Approximate values from a learned model for materials that may not exist (not calculations)

Q: What does ML-optB86b-vdW give for Y6Te5Se (C2/m, #12)?
A: The heat of formation is -1.52 eV/atom.

Q: What does ML-r2SCAN with HSE06's shift give for non-crystalline Sb37As25Se38 (remark: a learned potential made the glass; this method failed a lab check)?
A: The predicted E_Tauc is 0.84 eV.

Q: What does ML-DD-RSH-CAM give for substitutional N on the Te site (NTe) in Ag2MgGeTeSe3 (Cm, #8) (remark: further charges may be stable)?
A: The (0/−1) charge transition level above the VBM is 0.09 eV.

Q: What does ML-r²SCAN give for Na2SiSe3 (I4/mmm, #139)?
A: The shear modulus is 10.8 GPa.

Q: What does ML-r²SCAN give for Ba3Dy2Mg2In4Pt (Pm, #6)?
A: The shear modulus is 18.8 GPa.

Task: estimate the ML-r²SCAN result for Ti3W5Rh2(100) surface (P4/mmm, #123).
Answer: surface energy per unit area 2.89 J/m²

Task: estimate the ML-r²SCAN result for C10H10V (P4_2/nnm, #134) (temperature: 300).
Answer: isotopically pure average lattice thermal conductivity at 300 K (r2SCAN, BTE) 2.64 W m-1 K-1

Q: What does ML-r2SCAN+rVV10 give for non-crystalline 31.6Al2O3–34.2TiO2–34.2SiO2 (mol%) (remark: a learned potential made the glass)?
A: The density (d) is 3.07 g/cm³.